Task: estimate the ML-r2SCAN+rVV10 result for amorphous Si86W14 oxynitride with 11% N (remark: a learned potential made the glass).
Answer: average cation coordination number 4.15